Estimated by a model fitted to DFT

We ran ML-HSE06 on one Cr atom in an interstitial position immediately neighbouring the Si_i defect in silicon and found that its binding energy (positive if they attract) (between neutral defects) is 2.28 eV. When a complex of Te on the N site and interstitial Li in wurtzite GaN is calculated with ML-HSE06, the energy lowering upon pairing, Te_N(+1) + Li_i(+1) → Te_N–Li_i(+2) is -0.18 eV. When a nearest-neighbor pair of Y at a Si site and Cl substituting for C in 3C-SiC is calculated with ML-predicted HSE06, the pair binding energy at total charge 0 is 1.43 eV. When Ag on the Hf sublattice directly beside the Cu interstitial in monoclinic HfO2 is calculated with estimated HSE06, the neutral binding energy is 6.79 eV.